Machine-learning estimates, not calculations

surrogate HSE06 hybrid DFT run on monoclinic ZrO2 (space group P21/c), Fe on Zr's site next to Ti on Zr's site finished: binding energy Eb ((Fe_Zr–Ti_Zr)′ formed from Fe_Zr′ + Ti_Zr^×, positive means attraction) = 0.09 eV
surrogate HSE06 hybrid DFT run on α-Al2O3 (space group R-3c), Hf_Al–N_i center (remark: shallow levels aren't counted) finished: double donor level (+2/+1) above Ev = 2.13 eV
ML-predicted HSE06 hybrid DFT run on wurtzite GaN, C_Ga–Ga_i center finished: binding energy Eb (neutral pair from neutral constituents, positive means attraction) = 4.29 eV
surrogate HSE06 hybrid DFT run on bixbyite In2O3, Y_In–Mn_i center finished: binding energy Eb ((Y_In–Mn_i)^× formed from Y_In^× + Mn_i^×, positive means attraction) = 0.08 eV
ML-predicted HSE06 hybrid DFT run on α-SnO, N_O–N_O center finished: binding energy Eb ((N_O–N_O)′ formed from N_O′ + N_O′ + h⁺, positive means attraction) = 0.22 eV
surrogate HSE06 hybrid DFT run on beta-Si3N4 (space group P63/m), O_N–Ta_Si center finished: binding energy Eb (Fermi energy at mid-gap, positive means attraction) = -0.01 eV
surrogate HSE06 hybrid DFT run on wurtzite ZnO, Ag on Zn's site next to K on Zn's site (remark: shallow levels aren't counted) finished: acceptor level (0/-1) above Ev = 0.71 eV
ML-estimated HSE06 hybrid DFT run on β-Ga2O3, Ga-vacancy-assisted migration of Ga-site Cd, net charge -4 finished: migration barrier = 2.09 eV
ML-estimated HSE06 hybrid DFT run on tetragonal SrTiO3, interstitial In diffusion, singly positive finished: migration barrier = 1.01 eV
estimated r2SCAN meta-GGA run on rock-salt TiN, N-vacancy-assisted migration of N-site Ru finished: migration barrier = 3.95 eV
ML-HSE06 hybrid DFT run on rock-salt MgO, Zn_Mg–F_i center (remark: shallow levels aren't counted) finished: acceptor level (0/-1) above Ev = 1.54 eV
ML-estimated HSE06 hybrid DFT run on zinc-blende ZnSe (space group F-43m), Sn_Zn–Li_i center (remark: shallow levels aren't counted) finished: transition level (+3/+1) above Ev = 1.09 eV
ML-estimated HSE06 hybrid DFT run on monoclinic HfO2, Cu_i–O_i center finished: binding energy Eb (Fermi energy at the conduction band edge, positive means attraction) = 0.13 eV
estimated r2SCAN meta-GGA run on α-quartz SiO2, interstitial Br diffusion, singly positive finished: migration barrier = 0.4 eV
ML-predicted HSE06 hybrid DFT run on ZB GaAs, Se_As–Ti_Ga center (remark: shallow levels aren't counted) finished: double donor level (+2/+1) above Ev = 0.15 eV
ML-estimated HSE06 hybrid DFT run on C (space group Fd-3m), Sc_C–H_i center finished: binding energy Eb ((Sc_C–H_i)^× formed from Sc_C^× + H_i^×, positive means attraction) = 3.27 eV